# Output of a DFT surrogate for possibly hypothetical materials

ML-PBEsol run on Zr2TlN in No. 1 finished: bulk resistivity at room temperature = 53 μΩ cm
ML-r2SCAN run on Y5Si3 in P63/mcm finished: bulk resistivity at room temperature = 132 μΩ cm
ML-r2SCAN run on Mg2Pd in No. 180 finished: bulk resistivity at room temperature = 12.5 μΩ cm
ML-r2SCAN run on La7Po8 in Fm-3m finished: bulk resistivity at room temperature = 56 μΩ cm